These calculated values have been blurred a little, so none is exact

At the approximate r2SCAN level, Zn in interstitial configuration with charge +2 in anatase TiO2 shows an activation energy for migration (in all three dimensions) of 0.82 eV.